# A fitted model's guesses for real and hypothetical materials

amorphous SiHfOx (Si:Hf = 91:9) by ML-r2SCAN (remark: a learned potential made the glass) → static k value 4.39
amorphous Al0.42Ta0.3Hf0.22La0.06Ox by ML-r2SCAN (remark: a learned potential made the glass) → static k value 14.8
GaGe4V20S40 (I-4), neutral sulfur-site vacancy (v_S), S-rich growth conditions by ML-r2SCAN → E_f 1.89 eV
LuVO4 (lutetium orthovanadate) (I4_1/amd), nickel substituting for lutetium (Ni_Lu) by ML-DD-RSH-CAM (remark: further charges may be stable) → ε(0/-) − Ev 1.46 eV
amorphous Sb0.68Se0.25Te0.07 by ML-r2SCAN with HSE06's shift (remark: a learned potential made the glass; this method failed a lab check) → estimated optical gap E_opt from Tauc extrapolation 0.36 eV
AlGa2Fe6Sn3 (Pmmm) by ML-r2SCAN → Drude plasma energy ħΩ_p 2.65 eV
RbZnBe3F9 (P-6c2) by ML-r2SCAN → static dielectric constant ε0 4.66
Cu5Fe2O2(PO4)4 (C2/m) by ML-r2SCAN+U → E_form -1.81 eV per atom
amorphous Si0.5Te0.26Se0.24 by ML-r2SCAN+rVV10 (remark: a learned potential made the glass) → modulus of elasticity 29.6 GPa
I-42d CuAlTe2(001) on Fdd2 Ag2O3(110) by ML-r2SCAN+rVV10 with HSE06 band edges → VBO (film relative to the substrate) 1.29 eV
YBiAlTe3 (P-3m1), at 300 K by ML-r2SCAN → κL (isotopically pure) 3.5 W/m-K
P63mc AlN(10-10) on I-42d CuInTe2(110) by ML-r2SCAN+rVV10 with HSE06 band edges → VBO (film relative to the substrate) -2.21 eV